Values estimated by a neural network for materials that may not exist (not simulated directly)

RbCsSe (1 0 2) (space group Pnma, #62) by ML-DFT (r2SCAN) => surface energy σ 0.24 J/m^2
C4H6CuN6Li2I4 (space group P2/c, #13) by ML-r²SCAN+rVV10 => shear modulus of elasticity 6.7 GPa
Sr2BaAg3Bi4 (space group R32) by ML-r²SCAN+rVV10 => estimated band gap 0.00 eV
Pd5H9NO2SnS (space group P2_1, #4) by ML-r²SCAN+rVV10 => shear modulus of elasticity 18.1 GPa
non-crystalline Te-S (19 at.% S, balance Te) by an ML model of a learned potential => volumetric mass density 5.40 g cm⁻³
Im-3m Fe(110) on Pnma Ca2Sn(001) by ML-r²SCAN+rVV10 with HSE06 band edges (remark: this method failed a lab check) => n-type Schottky barrier 0.39 eV
LaRuSi2 (1 1 0) (space group P2_1/m, #11) by ML-DFT (r2SCAN) => electron work function 2.94 eV
In0.5625Ga0.4375As0.0625P0.9375/GaAs0.125P0.875 on GaAs(110) by ML-HSE06 + spin-orbit coupling (remark: this method failed a lab check) => barrier height for holes going from In0.5625Ga0.4375As0.0625P0.9375 to GaAs0.125P0.875 -0.08 eV
Y2IrGa3 (space group Cm, #8) by ML-DFT (r2SCAN) => estimated band gap 0.00 eV
CaSnO3/NaSbO3 on PbSnO3(001) by an ML model of a dielectric-dependent hybrid + spin-orbit coupling (remark: this method failed a lab check) => barrier height for holes going from CaSnO3 to NaSbO3 -0.20 eV
MgB2H12C4N4O12 (space group P21212) by ML-r²SCAN+rVV10 => electron band mass 7.3 mₑ
cubic VRh3(100) on top of cubic MgS(100) by ML-r²SCAN+rVV10 (remark: this method failed a lab check) => ideal work of separation (W_sep) 1.90 J/m^2
cubic SrCl2(111)/orthorhombic RuSb2(010) interface by ML-r²SCAN+rVV10 with HSE06 band edges => barrier height for holes going from SrCl2 to RuSb2 -2.97 eV
PtPd2Al2 (space group P4/nmm, #129) by ML-DFT (r2SCAN) => resistivity ρ at 300 K 10.3 μΩ·cm
amorphous As51Se49 by ML-r²SCAN+rVV10 (remark: a learned potential made the glass) => volumetric mass density 4.46 g cm⁻³
Sr2YCu2CrO7 (space group Ima2, #46) by ML-r²SCAN+U => electron band mass 1.12 mₑ